These calculated values have been blurred a little, so none is exact

formula & symmetry & case & theory & charge-state transition level (+1/0) referenced to the VBM [eV] \\
\hline
monoclinic HfO2 & P21/c & W on Hf's site & approximate HSE06 & 3.35 \\